At the ML-r2SCAN meta-GGA level, Ba5Ga5Bi (space group No. 187) shows a mean linear thermal expansion at 300 K of 17.8 ppm/K.
According to ML-r2SCAN meta-GGA, Si7Ge7BiAs (space group No. 215) has a mean linear thermal expansion at 300 K of 5.3 ppm/K.
At the ML-r²SCAN, quasi-harmonic to first order level, Li2LaAlZn2Ru (space group No. 166) shows a mean linear thermal expansion at 300 K by r2SCAN of 16.9 10⁻⁶/K.
According to ML-r2SCAN meta-GGA, CaB2C6 (space group Cccm) has a mean linear thermal expansion at 300 K of 3.9 ppm/K.
According to ML-r²SCAN, quasi-harmonic to first order, La2CuN2 (space group No. 139) has a mean linear thermal expansion at 300 K by r2SCAN of 9.3 10⁻⁶/K.
According to ML-r2SCAN meta-GGA, Ge6Au5 (space group No. 15) has a mean linear thermal expansion at 300 K of 13.6 ppm/K.
According to ML-r2SCAN meta-GGA, Sr5V3O13 (space group No. 176) has a mean linear thermal expansion at 300 K of 11.2 ppm/K.
According to ML-r2SCAN meta-GGA, Ba2GaSnBiAu13 (space group No. 1) has a mean linear thermal expansion at 300 K of 18.2 ppm/K.
According to ML-r²SCAN, quasi-harmonic to first order, MnAl2SeS3 (space group P1) has a mean linear thermal expansion at 300 K by r2SCAN of 6.9 10⁻⁶/K.
According to ML-r2SCAN meta-GGA, TiNbC2 (space group No. 12) has a mean linear thermal expansion at 300 K of 6.2 ppm/K.
According to ML-r2SCAN meta-GGA, Hf5Ca3 (space group No. 193) has a mean linear thermal expansion at 300 K of 10.3 ppm/K.
According to ML-r2SCAN meta-GGA, Ra2MnZn2As2O2 (space group No. 139) has a mean linear thermal expansion at 300 K of 16.1 ppm/K.
According to ML-r²SCAN, quasi-harmonic to first order, Tm2PtP (space group No. 12) has a mean linear thermal expansion at 300 K by r2SCAN of 10.2 10⁻⁶/K.
According to ML-r²SCAN, quasi-harmonic to first order, LiCu3TiSe4 (space group No. 215) has a mean linear thermal expansion at 300 K by r2SCAN of 15.5 10⁻⁶/K.
At the ML-r²SCAN, quasi-harmonic to first order level, Ti4MoC3N2 (space group No. 194) shows a mean linear thermal expansion at 300 K by r2SCAN of 6.1 10⁻⁶/K.
According to ML-r2SCAN meta-GGA, Fe2Ag (space group No. 139) has a mean linear thermal expansion at 300 K of 15.2 ppm/K.
According to ML-r²SCAN, quasi-harmonic to first order, LaY3Sb2 (space group R3m) has a mean linear thermal expansion at 300 K by r2SCAN of 10.6 10⁻⁶/K.
According to ML-r²SCAN, quasi-harmonic to first order, CaLaAlO4 (space group No. 19) has a mean linear thermal expansion at 300 K by r2SCAN of 10.2 10⁻⁶/K.
At the ML-r2SCAN meta-GGA level, Hf2ThZr2C5 (space group No. 28) shows a mean linear thermal expansion at 300 K of 6.4 ppm/K.
At the ML-r²SCAN+U level, Zn2Te3O8 (space group No. 186) shows a mean linear thermal expansion at 300 K of 10.7 ppm/K.
At the ML-r2SCAN meta-GGA level, LiGeB3 (space group No. 205) shows a mean linear thermal expansion at 300 K of 10.8 ppm/K.
At the ML-r²SCAN, quasi-harmonic to first order level, Sc3HfCu2 (space group No. 186) shows a mean linear thermal expansion at 300 K by r2SCAN of 10.8 10⁻⁶/K.
According to ML-r2SCAN meta-GGA, NiSn2Sb (space group No. 122) has a mean linear thermal expansion at 300 K of 10.6 ppm/K.
At the ML-r2SCAN meta-GGA level, Ti9O2N8 (space group P-1) shows a mean linear thermal expansion at 300 K of 7.3 ppm/K.
At the ML-r²SCAN, quasi-harmonic to first order level, Ca2PbLi3O7 (space group No. 47) shows a mean linear thermal expansion at 300 K by r2SCAN of 19.8 10⁻⁶/K.
According to ML-r2SCAN meta-GGA, NbCuWO6 (space group No. 160) has a mean linear thermal expansion at 300 K of 7.1 ppm/K.
At the ML-r²SCAN, quasi-harmonic to first order level, Ba6SrCuSn8O24 (space group No. 25) shows a mean linear thermal expansion at 300 K by r2SCAN of 8.4 10⁻⁶/K.
According to ML-r²SCAN, quasi-harmonic to first order, Zr3AlC (space group No. 221) has a mean linear thermal expansion at 300 K by r2SCAN of 5.9 10⁻⁶/K.
According to ML-r²SCAN, quasi-harmonic to first order, Al16SSb15 (space group No. 186) has a mean linear thermal expansion at 300 K by r2SCAN of 5.3 10⁻⁶/K.
According to ML-r2SCAN meta-GGA, SrGa4O7 (space group No. 176) has a mean linear thermal expansion at 300 K of 6.0 ppm/K.
According to ML-r2SCAN meta-GGA, Y15HfNbBi5Pt6 (space group Pmm2) has a mean linear thermal expansion at 300 K of 10.6 ppm/K.
At the ML-r2SCAN meta-GGA level, V5Mo4 (space group No. 87) shows a mean linear thermal expansion at 300 K of 6.3 ppm/K.